Approximate values from a learned model for known or invented materials:

Calculations on the (001) surface of Mg3Mo2O9 (P21/m) (from the bulk band edges) with ML-DFT-HSE06 yield a valence band maximum below the vacuum level of 9.06 eV. With ML-DFT-r2SCAN, we obtain for ErAu on Cd2SeTe(110) an interfacial energy γ of -0.69 J m-2. Calculations on the point defect S_Cd in CdZnS2 (Pmn2_1) with ML-DFT-HSE06 (remark: further charges may be stable) yield an ε(0/+) − Ev of 0.65 eV. Calculations on TcMoCsO7 (Pnnm) with ML-r2SCAN+U+rVV10 yield an elastic shear modulus of 14.7 GPa. Calculations on Cu2InBSe2S2 (C2) (at 300 K) with ML-DFT-r2SCAN yield an isotope-pure lattice thermal conductivity (LTC) of 3.8 W/(m·K). With ML-r2SCAN+rVV10, we obtain for a (10-1)-oriented surface of YGe3N5 (P2_1/c) a valence band maximum below the vacuum level of 5.07 eV. With ML-DFT-r2SCAN, we obtain for Gd2LaO4I (P4/mmm) a mh of 1.15 mₑ. Calculations on dibarium stannate (P4_2/ncm) with ML-DFT-r2SCAN (remark: without LO-TO splitting) yield a highest Γ-point phonon frequency of 681 cm-1.